MgMo2SO6 in R3, #146, absolute temperature 300 K / ML-r2SCAN / isotopically pure lattice thermal conductivity: 6 W/(m K)
KAl(CN2)2 in P-4n2, #118, absolute temperature 300 K / ML-r2SCAN / isotopically pure lattice thermal conductivity: 1.9 W/(m K)
In2GeS in I-42d, #122 / ML-r2SCAN / mean lattice thermal conductivity with one isotope of each element at 300 K by the Boltzmann equation in r2SCAN: 8 W/(m K)
Ga3Rh5Se12 in R3, temperature: 300 / ML-r2SCAN / mean lattice thermal conductivity with one isotope of each element at 300 K by the Boltzmann equation in r2SCAN: 8 W/(m K)
Hg2Ge2As3P in C2, #5, absolute temperature 300 K / ML-r2SCAN / isotopically pure lattice thermal conductivity: 1.3 W/(m K)
NaMg4As3 in R-3m, #166 / ML-r2SCAN / mean lattice thermal conductivity with one isotope of each element at 300 K by the Boltzmann equation in r2SCAN: 2.0 W/(m K)
HfMo6S14I4Br2Cl6 in C2/m, #12 / ML-r2SCAN / mean lattice thermal conductivity with one isotope of each element at 300 K by the Boltzmann equation in r2SCAN: 1.3 W/(m K)
Lu2SeO6 in P2/c, #13, absolute temperature 300 K / ML-r2SCAN / isotopically pure lattice thermal conductivity: 6 W/(m K)
MnBaF6 in R-3, #148, absolute temperature 300 K / ML-r2SCAN / isotopically pure lattice thermal conductivity: 1.8 W/(m K)
RaGa6Te5 in Fmm2, #42, absolute temperature 300 K / ML-r2SCAN / isotopically pure lattice thermal conductivity: 0.6 W/(m K)
LiCaAlO3 in R3m, #160, temperature: 300 / ML-r2SCAN / mean lattice thermal conductivity with one isotope of each element at 300 K by the Boltzmann equation in r2SCAN: 10 W/(m K)
MnInO(AsO4) in Pnma, #62, absolute temperature 300 K / ML-r2SCAN+U / isotopically pure lattice thermal conductivity: 3.0 W/(m K)